ML estimates for real and hypothetical materials (not simulated directly):

With ML-DFT (r2SCAN), we obtain for Zr6RuAu2 (P-62m) a free-carrier plasma frequency of 3.12 eV.
With ML-DFT (r2SCAN), we obtain for RuRh2Au (C2/m) a free-carrier plasma frequency of 6.04 eV.